Machine-learning estimates for possibly hypothetical materials (not simulated directly).

ML-r2SCAN gives the Ce3N2S(20-21) surface in P63/mmc a surface energy per unit area of 1.03 J/m^2. ML-r2SCAN+rVV10 gives the (210) surface of C18H12Cl4 in Pcca a surface energy per unit area of 0.11 J/m^2. ML-r2SCAN predicts that the Cs4As2S5(010) surface in Cm has a surface energy per unit area of 0.18 J/m^2. ML-r2SCAN gives the (10-11) facet of Bi12O17(CO3) in R3 a surface energy per unit area of 0.44 J/m^2. ML-r2SCAN predicts that the Gd3Ge2O8Br(110) surface in Ima2 has a surface energy per unit area of 0.96 J/m^2. ML-r2SCAN gives the (10-11) surface of LiMgAsO4 in P31c a surface energy per unit area of 0.90 J/m^2. ML-r2SCAN gives the Ga5BO4(10-12) surface in P6122 a surface energy per unit area of 0.44 J/m^2. ML-r2SCAN+rVV10 gives the (210) surface of Al4Si4P3Se4NF8 in Pm a surface energy per unit area of 0.63 J/m^2. ML-r2SCAN+rVV10 predicts that the Na2HgTe(210) surface in Fm-3m has a surface energy per unit area of 0.40 J/m^2. ML-r2SCAN+U predicts that the BaRa2Y12O21(100) surface in Ama2 has a surface energy per unit area of 1.06 J/m^2. ML-r2SCAN gives the Sr2MgY2Zr3O12(1-20) surface in P1 a surface energy per unit area of 1.34 J/m^2. ML-r2SCAN+rVV10 predicts that the TcC2S4(01-1) surface in P-1 has a surface energy per unit area of 0.20 J/m^2.